Hg0.5Zn0.5S/AlAs on InAs(001) | ML-HSE06 + SOC (remark: this method failed a lab check) | valence band offset E$_{v}$(Hg$_{0.5}$Zn$_{0.5}$S) − E$_{v}$(AlAs): -0.43 eV
In0.375Ga0.625As/ZnSe0.8125Te0.1875 on In0.125Ga0.875As(110) | ML-HSE06 + SOC (remark: this method failed a lab check) | valence band offset E$_{v}$(In$_{0.375}$Ga$_{0.625}$As) − E$_{v}$(ZnSe$_{0.8125}$Te$_{0.1875}$): 0.77 eV
junction between indium arsenide and In$_{0.0625}$Al$_{0.625}$Ga$_{0.3125}$As$_{0.8125}$Sb$_{0.1875}$ grown on GaSb(001) | ML-HSE06 + SOC (remark: this method failed a lab check) | valence band offset E$_{v}$(InAs) − E$_{v}$(In$_{0.0625}$Al$_{0.625}$Ga$_{0.3125}$As$_{0.8125}$Sb$_{0.1875}$): -0.12 eV
Al0.25Ga0.75Sb/In0.6875Al0.3125As0.8125Sb0.1875 on InP(001) | ML-HSE06 + SOC (remark: this method failed a lab check) | valence band offset E$_{v}$(Al$_{0.25}$Ga$_{0.75}$Sb) − E$_{v}$(In$_{0.6875}$Al$_{0.3125}$As$_{0.8125}$Sb$_{0.1875}$): 0.60 eV